| formula | method | remark | density [g/cm³] |
|---|---|---|---|
| amorphous Hf39W30Sn26Ga5 oxide | ML-r2SCAN+rVV10 | a learned potential made the glass | 7.2 |
| amorphous Mo–W–B–Se (36 at.% Mo, 13 at.% W, 39 at.% B and 12 at.% Se) | ML-DFT-r2SCAN | a learned potential made the glass | 9.2 |